an ML model of a learned potential predicts that melt-quenched amorphous magnesium aluminum tantalum silicon oxide (Mg0.44Al0.31Ta0.17Si0.08O1.49) has a ρ of 4.19 g/cc. an ML model of a learned potential predicts that melt-quenched amorphous aluminum tantalum silicon oxide (Al0.52Ta0.26Si0.22O1.87) has a ρ of 4.11 g/cc. an ML model of a learned potential gives amorphous Si52Al20Sc17Ti11 oxynitride with 14% N a ρ of 2.80 g/cc. an ML model of a learned potential predicts that melt-quenched amorphous Se-As-Sb-Te (22 at.% As, 11 at.% Sb and 9 at.% Te, balance Se) has a ρ of 4.68 g/cc. an ML model of a learned potential predicts that melt-quenched amorphous SiAlSrON (26.4 at.% Si, 9.8 at.% Al, 1.5 at.% Sr, 49.3 at.% O and 13.1 at.% N) has a ρ of 2.65 g/cc. an ML model of a learned potential gives melt-quenched amorphous silicon magnesium aluminum tantalum oxide (Si0.52Mg0.29Al0.13Ta0.06O1.675) a ρ of 2.90 g/cc. an ML model of a learned potential predicts that melt-quenched amorphous aluminum lanthanum titanium oxide (Al0.7La0.25Ti0.05O1.525) has a ρ of 4.02 g/cc. an ML model of a learned potential gives amorphous Al43Si30Y27 oxide a ρ of 3.39 g/cc. an ML model of a learned potential gives melt-quenched amorphous Te-Ge-Se (18 at.% Ge and 9 at.% Se, balance Te) a ρ of 5.27 g/cc. an ML model of a learned potential gives melt-quenched amorphous aluminum silicon yttrium oxide (Al0.49Si0.4Y0.11O1.7) a ρ of 2.86 g/cc. an ML model of a learned potential gives amorphous Ge21Si12Se67 a ρ of 3.58 g/cc. an ML model of a learned potential gives melt-quenched amorphous strontium aluminum tantalum oxide (Sr0.45Al0.4Ta0.15O1.425) a ρ of 4.51 g/cc. an ML model of a learned potential predicts that melt-quenched amorphous Te-As (8 at.% As, balance Te) has a ρ of 5.83 g/cc. an ML model of a learned potential gives melt-quenched amorphous lanthanum aluminum silicon oxide (La0.57Al0.35Si0.08O1.54) a ρ of 4.99 g/cc. an ML model of a learned potential gives amorphous Si76Y17Ti7 oxide a ρ of 2.69 g/cc. an ML model of a learned potential gives amorphous Ge23Sb7S70 a ρ of 2.64 g/cc. an ML model of a learned potential gives melt-quenched amorphous silicon tantalum oxide (Si0.82Ta0.18O2.09) a ρ of 3.07 g/cc. an ML model of a learned potential gives melt-quenched amorphous silicon yttrium tantalum oxide (Si0.73Y0.18Ta0.09O1.955) a ρ of 3.17 g/cc. an ML model of a learned potential predicts that amorphous Y56Si32Al12 oxide has a ρ of 4.14 g/cc. an ML model of a learned potential gives melt-quenched amorphous silicon titanium scandium oxide (Si0.49Ti0.27Sc0.24O1.88) a ρ of 2.96 g/cc. an ML model of a learned potential gives melt-quenched amorphous silicon tantalum oxide (Si0.57Ta0.43O2.215) a ρ of 4.20 g/cc. an ML model of a learned potential gives amorphous Si40Ta36La24 oxide a ρ of 5.25 g/cc. an ML model of a learned potential gives amorphous Al57Si43 oxynitride with 24% N a ρ of 2.77 g/cc. an ML model of a learned potential gives melt-quenched amorphous lanthanum strontium silicon oxide (La0.47Sr0.27Si0.26O1.495) a ρ of 4.96 g/cc.